# Neural-network predictions for possibly hypothetical materials (not calculations)

Calculations on amorphous Al56Si36Sc8 oxynitride with 8% N with ML-HSE06 hybrid DFT (remark: a learned potential made the glass) yield a predicted energy gap including band tails of 4.84 eV.
With ML-r2SCAN meta-GGA, we obtain for Zr15Hf11.1Al8.7O65.2 glass (remark: a learned potential made the glass) a static dielectric constant of 18.7.